| crystal | space group | case | method | ionisation energy [eV] |
|---|---|---|---|---|
| Bi8PdO8I12 | C2/m, #12 | (021) surface | ML-r2SCAN+rVV10 | 6.0 |